Estimated by a model fitted to DFT

[estimated HSE06] HfSiO4 (space group I41/amd), Y on Si's site next to interstitial Cl (remark: shallow levels aren't counted): transition level above valence band (-1/-2) = 4.33 eV